Rough figures, taken from calculations and perturbed at random.

The short answer is that the approximate r2SCAN (Ansatz, on a learned potential's structure, grain ang: 16, mesh ang: 40, relaxed ang: 11) grain boundary segregation energy per defect for the W Σ5(310) grain boundary with O at interstitial site 1 is about -3.3 eV.
The approximate r2SCAN (Ansatz, on a learned potential's structure, mesh ang: 32, spin orbit: True) data give the grain boundary segregation energy per defect for a Σ3(112) grain boundary in W with O at interstitial site 1 as about -1.74 eV.
For a Σ11(113) grain boundary in Co with Si for its tight atom, we find the approximate r2SCAN (VASP, cutoff ev: 450, mesh ang: 32) grain boundary segregation energy per defect to be -0.1 eV.
We consider the W Σ5(310) grain boundary with C at interstitial site 1, for which the approximate r2SCAN (Ansatz, relaxing) grain boundary segregation energy per defect is about -2.42 eV.
What does approximate HSE06 (Ansatz, on a learned potential's structure, coarse mesh) give for the grain boundary segregation energy per defect of a Σ5(310) grain boundary in Mo with its tight atom taken out? -3.2 eV.
Here the grain boundary segregation energy per defect for the Co Σ11(113) grain boundary with B at interstitial site 1 and B substituted at the loose site is given by approximate r2SCAN as -0.80 eV.
Question: For a Σ = 7 (111) twist boundary in copper containing a monovacancy at its most spacious site, what is the grain boundary segregation energy per defect in approximate r2SCAN? Answer: -0.5 eV.
